These calculated values have been blurred a little, so none is exact

h-BN (space group P63/mmc, #194), pair made of a B-on-N antisite defect and a B-on-N antisite defect by approximate hybrid DFT (HSE06) → pairing energy for neutral defects (positive means attraction) 3.28 eV
zincblende GaAs (space group F-43m, #216), pair made of Ga-site Cu and a Ga-on-As antisite defect by approximate hybrid DFT (HSE06) (remark: Cu_Ga–Ga_As can rearrange into a lower defect) → pairing energy for Cu_{Ga}⁻¹ + Ga_{As}⁰ -> (Cu_{Ga}-Ga_{As})⁻¹ (positive means attraction) 1.18 eV
argutite (GeO2), pair made of Ge-site As and Ge-site Sb by approximate hybrid DFT (HSE06) → pairing energy for neutral defects (positive means attraction) 0.63 eV
alpha-quartz SiO2 (space group P3221), C on Si's site next to Zr on Si's site by approximate hybrid DFT (HSE06) → pairing energy for C_{Si}⁰ + Zr_{Si}⁰ -> (C_{Si}-Zr_{Si})⁰ (positive means attraction) 0.51 eV
α-Al2O3 (space group R-3c, #167), pair made of a H interstitial and interstitial O by approximate hybrid DFT (HSE06) (remark: the host may rearrange around H_i–O_i(-3)) → transition level ε(−3/−1) measured down from the CBM 1.91 eV
diamond (C), pair made of a substitutional Ge atom and a substitutional P atom by approximate hybrid DFT (HSE06) (remark: at or just beyond a band edge in HSE06) → transition level ε(−1/0) measured down from the CBM 0.07 eV
monoclinic HfO2 (space group P21/c, #14), pair made of Hf-site Nb and Hf-site Si by approximate hybrid DFT (HSE06) (remark: some electrons of Si_Hf(-2) may be the host's own) → pairing energy for Nb_{Hf}⁻¹ + Si_{Hf}⁻² -> (Nb_{Hf}-Si_{Hf})⁻³ (positive means attraction) -0.09 eV
2H-WSe2 (space group P63/mmc), Nb on W's site next to P on Se's site by approximate hybrid DFT (HSE06) → transition level ε(−2/−1) measured from the VBM 0.88 eV
bixbyite In2O3 (space group Ia-3), Ge on In's site next to interstitial F by approximate hybrid DFT (HSE06) (remark: Ge_In–F_i can rearrange into a lower defect; F_i can rearrange into a lower defect) → pairing energy for Ge_{In}⁺¹ + F_{i}⁰ -> (Ge_{In}-F_{i})⁺¹ (positive means attraction) 0.47 eV
monoclinic ZrO2, F diffusing interstitially, charge state +1 by approximate DFT (r2SCAN) (remark: The r2SCAN search in 96 sites also met a path whose top is at only about 1.8 eV; The lowest form's or the saddle's largest moves, in the smaller cell and then in HSE06, add up to over 0.8 Å, so HSE06's value is less sure; At the highest saddle the closed shell isn't the lowest electronic state; If the spin changes on the way, to 2 unpaired electrons, the barrier in r2SCAN could be as low as 1.91 eV) → migration barrier within the (1 0 0) plane 2.96 eV
diamond cubic Si (space group Fd-3m), Bi on Si's site next to Pt on Si's site by approximate hybrid DFT (HSE06) → pairing energy for Bi_{Si}⁺¹ + Pt_{Si}⁰ -> (Bi_{Si}-Pt_{Si})⁺¹ (positive means attraction) -0.25 eV
4H-SiC, pair made of Si-site Be and C-site Cl by approximate hybrid DFT (HSE06) → pairing energy for p-type limit, EF = Ev (positive means attraction) 2.82 eV
B4 ZnO, pair made of O-site S and a Li interstitial by approximate hybrid DFT (HSE06) → pairing energy for n-type limit, EF = Ec (positive means attraction) 0.1 eV
BAs (space group F-43m), Ag migration by the interstitial mechanism, zinc-blende, charge +1 by approximate DFT (r2SCAN) → 3D migration energy barrier Em 1.55 eV
zincblende ZnS, O–vacancy pair moving on the S sublattice, charge state +2 by approximate DFT (r2SCAN) → 3D migration energy barrier Em 1.81 eV
β-Ga2O3, pair made of Ga-site Li and a Li interstitial by approximate hybrid DFT (HSE06) → transition level ε(−1/0) measured from the VBM 1.3 eV